# Neural-network predictions for known or invented materials

| Compound | Space group | System | Method | Remark | Result |
|---|---|---|---|---|---|
| P2<sub>1</sub>/c MoO<sub>2</sub>(100)/P4<sub>2</sub>/m La<sub>2</sub>Pd<sub>2</sub>O<sub>5</sub>(100) contact | - | - | ML-r2SCAN+rVV10 with HSE06 band edges | this method failed a lab check | n-type Schottky barrier 0.88 eV |
| barium copper gallium phosphide BaCuGaP<sub>2</sub> | Imma | (001) slab | ML-r2SCAN meta-GGA | - | work function Φ 1.78 eV |
| CeMgBr6 | C2/m | - | ML-r2SCAN+rVV10 | - | predicted band-gap energy 1.16 eV |
| Li2MnIr2Zn | Amm2 | - | ML-r2SCAN meta-GGA | - | E<sub>f</sub> -0.26 eV atom⁻¹ |
| CoSi<sub>2</sub>(110)/1L Bi<sub>2</sub>Te<sub>3</sub> | - | - | ML-r2SCAN+rVV10 | - | unrelaxed work of separation W<sub>sep</sub> 1.11 J/m2 |
| Cd(10-10)/1L α-In<sub>2</sub>Se<sub>3</sub> (tetrahedral In down) | - | - | ML-r2SCAN+rVV10 | - | unrelaxed work of separation W<sub>sep</sub> 0.32 J/m2 |
| erbium vanadium silicide ErVSi | P4/nmm | (001) slab | an ML model of the study of adsorption in HSE06+D4 (starting from r2SCAN's structures) | - | O* adsorption energy ΔE<sub>ads</sub> (hybrid DFT, HSE06+D4) -1.98 eV |
| C-terminated MoC(0001)/Tl(0001) interface | - | - | ML-r2SCAN+rVV10 | this method failed a lab check | interface separation energy 2.09 J/m2 |